ML estimates for materials that may not exist

- RhRu/a-ZrO₂ interface: ML-r²SCAN (remark: a learned potential made the glass; this method failed a lab check) effective work function 4.58 eV